# Surrogate-model predictions for known or invented materials

ML-r²SCAN with HSE06 band edges run on CaMoO4 (P21/c), interstitial H, in the growth that favours it most (remark: further charges may be stable) finished: defect formation energy of the +1 charge state for E_F at the valence band edge = -2.6 eV